Surrogate-model predictions for known or invented materials (not calculations)

We ran ML-HSE06 + spin-orbit coupling on Si0.96875Sn0.03125/Ge0.90625Sn0.09375 on Ge(001) (remark: this method failed a lab check) and found that its conduction-band edge of Ge0.90625Sn0.09375 above that of Si0.96875Sn0.03125 is 0.66 eV.
We ran ML-r2SCAN+U on Mg2MnNO6 in P1 and found that its hole effective mass mh* is 7.0 m_0.
We ran ML-DFT-r2SCAN on Mg2Er on InAs(110) and found that its interfacial energy is -1.31 J/m².
We ran ML-r2SCAN+rVV10 on Zr12C82N6 glass (mass density 2.814 g cm⁻³) (remark: a learned potential made the glass) and found that its modulus of elasticity is 401 GPa.